Values estimated by a neural network:

* As2 Se5 [Fdd2]: ML-r2SCAN+rVV10 (remark: without LO-TO splitting) highest zone-center phonon frequency 308 cm-1
* Ba2Ag2O5 [Pna21]: ML-r2SCAN meta-GGA (remark: without LO-TO splitting) highest zone-center phonon frequency 611 cm-1
* F6 Fe1 Rh1 [R-3]: ML-r2SCAN+U (remark: without LO-TO splitting) highest zone-center phonon frequency 595 cm-1
* K3 O4 Sb1 [P-42_1c]: ML-r2SCAN meta-GGA (remark: without LO-TO splitting) highest zone-center phonon frequency 728 cm-1